Surrogate-model predictions

Interstitial Ga complexed with a W atom occupying a Ga lattice site (Ga_i–W_Ga) in wurtzite gallium nitride (P6_3mc) was studied in ML-predicted HSE06 hybrid DFT, where its binding energy (positive if they attract) (Fermi level at the conduction band's bottom) equals 2.19 eV. A Ta atom occupying a W lattice site complexed with a Mg atom occupying a W lattice site (Ta_W–Mg_W) in tungstenite (tungsten disulfide) (P6_3/mmc) was studied in estimated HSE06 hybrid DFT, where its binding energy (positive if they attract) (between neutral defects) equals 0.44 eV.